Learned estimates of DFT results:

- LuS(100)/Re(0001) interface: ML-r2SCAN+rVV10 (remark: this method failed a lab check) separation work 2.43 J m⁻²